Values estimated by a neural network for possibly hypothetical materials:

tetragonal YRu<sub>4</sub>Si<sub>2</sub> in P4<sub>2</sub>/mnm, No. 136 / ML-r²SCAN / incompressibility: 214 GPa